Estimated by a model fitted to DFT

Calculations on Pm-3m TbHg(100) on C2/m As2Te3(100) with ML-predicted r2SCAN+rVV10 (remark: this method failed a lab check: work of separation) yield a work of separation (WoS) of 2.8 J m⁻². With ML-predicted r2SCAN+rVV10, we obtain for P63/mmc Hf(0001) on Fddd TiSi2(010) a work of separation (WoS) of 3.7 J m⁻². Calculations on cubic SrMg(111)/cubic ScAl3(111) with ML-predicted r2SCAN+rVV10 yield a work of separation (WoS) of 1.9 J m⁻². Calculations on TiSi2(010) (Fddd)/cubic CdS(110) with ML-predicted r2SCAN+rVV10 (remark: this method failed a lab check: work of separation) yield a work of separation (WoS) of 1.2 J m⁻². With ML-predicted r2SCAN+rVV10, we obtain for cubic NdB6(111)/hexagonal V2AlC(0001) a work of separation (WoS) of 4 J m⁻². Calculations on C2/m NbTe2(10-1) on P-421c Pd4S(001) with ML-predicted r2SCAN+rVV10 yield a work of separation (WoS) of 1.7 J m⁻². With ML-predicted r2SCAN+rVV10, we obtain for tetragonal Nb3B2(111)/cubic ZrN(100) a work of separation (WoS) of 2.9 J m⁻². Calculations on orthorhombic Cu3Ge(001)/L12 HfIr3(110) with ML-predicted r2SCAN+rVV10 yield a work of separation (WoS) of 3.9 J m⁻².